Machine-learning estimates, not calculations

polar orthorhombic HfO2, Lu substituting for Hf paired with S at a site normally held by O at nearest-neighbour distance; surrogate HSE06; reaction energy gain for Lu_Hf(+1) + S_O(+6) → Lu_Hf–S_O(+7): 1.6 eV
3C-SiC, substitutional I on the Si site in the first coordination shell of Sb at a site normally held by Si; estimated HSE06; pair binding energy at total charge +4: -1.5 eV
wurtzite GaN in P63mc, nearest-neighbor pair of K at a Ga site and Fe in place of one Ga atom; ML-HSE06; binding energy of the pair in charge state -2: 0.19 eV
alpha-Al2O3, Hf substituting for Al directly beside the Cl interstitial; estimated HSE06; binding energy (attraction positive) for Hf_Al(+1) + Cl_i(-1) → Hf_Al–Cl_i(0): 1.5 eV